Estimates, from a fitted model

Subject: HoSnIn ML-estimated volume per atom
Hi, the value is 25.5 Å³.

Subject: Mo2W3N6 ML-estimated highest phonon frequency ω_max
Hi, the value is 721 cm⁻¹.

Subject: SrNd2Ti3O10 (C222) ML-estimated band gap energy
Hi, the value is 3.33 eV.

Subject: Be2ZrO4 ML-estimated elastic stiffness c_11
Hi, the value is 322 GPa.

Subject: SiBi3SbTe7 ML-estimated lattice thermal conductivity
Hi, the value is 0.60 W m⁻¹ K⁻¹.

Subject: Na3MnPTiO7 ML-estimated volume per atom
Hi, the value is 12.13 Å³.

Subject: YNiRb2F7 ML-estimated thermal conductivity
Hi, the value is 1.50 W/(m K).

Subject: Ni2Nd3BaP5 ML-estimated Debye characteristic temperature
Hi, the value is 349 K.

Subject: RbK0.2Na0.8O ML-estimated band gap energy
Hi, the value is 3.51 eV.

Subject: RuPd2V3 ML-estimated melting point
Hi, the value is 1718 K.

Subject: Zr5Sr6O16 ML-estimated band gap energy
Hi, the value is 5.76 eV.

Subject: KTaSe2O7 ML-estimated band gap energy
Hi, the value is 4.60 eV.